Formula & Symmetry & Theory & States at Fermi level [per eV per atom] \\
\hline
Eu$_{3}$Al$_{4}$Zn$_{9}$Cu$_{2}$ & P$\bar{3}$m1 & ML-r2SCAN+rVV10 & 0.472 \\
Ag$_{2}$MgSbS$_{4}$ & I$\bar{4}$ & ML-r2SCAN+rVV10 & 0.295 \\
Th$_{5}$As$_{4}$ & P6$_{3}$/mcm & ML-r2SCAN+rVV10 & 0.71 \\
Rh$_{3}$ZrZn$_{2}$ & Pmc2$_{1}$ & ML-r2SCAN & 0.393 \\
SnNa$_{3}$KHg & P2$_{1}$/m & ML-r2SCAN & 0.145 \\
Au$_{7}$Zn$_{3}$ & C2/m & ML-r2SCAN & 0.257 \\
Sr$_{2}$AlGe$_{3}$ & I4mm & ML-r2SCAN & 0.359 \\
Al$_{2}$Zn$_{2}$In$_{12}$Cu$_{2}$Pt$_{11}$ & I$\bar{4}$m2 & ML-r2SCAN+rVV10 & 0.315 \\
GdRh3 & Pm-3m & ML-r2SCAN & 0.88 \\
Ni$_{7}$Se$_{15}$S & P4$_{2}$/nmc & ML-r2SCAN+rVV10 & 0.336 \\
Hf$_{2}$Nb$_{3}$Se$_{6}$ & P$\bar{3}$m1 & ML-r2SCAN+rVV10 & 0.374 \\
BaSnO$_{2}$U & P4/mmm & ML-r2SCAN+rVV10 & 0.339 \\
Ni12GaSe20I3 & P-3m1 & ML-r2SCAN+rVV10 & 0.373 \\
Cu6Y & R-3c & ML-r2SCAN & 0.454 \\
Y$_{6}$Mn$_{2}$In & Immm & ML-r2SCAN+rVV10 & 0.81 \\
AuIn$_{4}$Te$_{3}$ & Pmmn & ML-r2SCAN+rVV10 & 0.273 \\